# Predictions of a model fitted to DFT

Y₄Al₇GaNi₂Au₆ (P6₃/m), (213̄0)-oriented surface by an ML model of the study of adsorption in HSE06+D4 (starting from r2SCAN's structures) -> adsorption energy of H by HSE06+D4 -0.81 eV
amorphous Si-Ta-O-N (cation ratio Si:Ta = 53:47, N/(N+O) = 0.4) by ML-DFT (r2SCAN) (remark: a learned potential made the glass) -> formation energy -2.07 eV/atom
monolayer GaS on As(0001) by ML-r2SCAN+rVV10 with HSE06 band edges (remark: this method failed a lab check) -> electron barrier 0.76 eV
ZrTaRu2SbTe (P-4m2), (110) surface by ML-DFT (r2SCAN) -> surface energy 1.78 J/m²